Surrogate-model predictions

ML-predicted HSE06 gives a complex of Al on the Si site and a Ba_Si substitution in SiGe, ordered as zinc blende (the real alloy is random) a stabilization energy of the pair in Al_Si(-1) + Ba_Si(0) + h⁺ → Al_Si–Ba_Si(0) of 0.41 eV.

ML-HSE06 predicts that a Ti_W substitution beside In on the W site in 2H-WSe2 (space group P63/mmc) has a binding energy (positive if they attract) (In_W(0) + Ti_W(0) → In_W–Ti_W(0)) of 0.24 eV.

ML-predicted HSE06 predicts that As substituting for Si immediately neighbouring Ge on the Si sublattice in diamond cubic Si has a binding energy (Fermi level at the conduction band's bottom) of -0.01 eV.

ML-estimated HSE06 predicts that a single Mg atom replacing Al immediately neighbouring interstitial N in w-AlN has a binding energy when E_F lies at mid-gap of 0.36 eV.

ML-HSE06 gives the nearest-neighbour configuration of a single Mg atom replacing Si and a single Ta atom replacing Si in beta-Si3N4 (remark: shallow levels aren't counted) a location of ε(-2/-3) above the valence band edge of 5.59 eV.

ML-HSE06 predicts that Co at an interstitial site directly beside one In atom in place of a host C atom in diamond (C) (remark: shallow levels aren't counted) has a thermodynamic 0/-1 level above the valence band of 4.92 eV.

ML-estimated HSE06 predicts that Zr at a site normally held by Si and a single Y atom replacing Si on neighbouring sites in α-quartz SiO2 has an energy lowering upon pairing, Y_Si(-1) + Zr_Si(0) → Y_Si–Zr_Si(-1) of -0.08 eV.

ML-estimated HSE06 predicts that O at a site normally held by Te in the first coordination shell of the Zr_Cd substitutional defect in zinc-blende CdTe has a binding energy in the neutral charge state of 0.41 eV.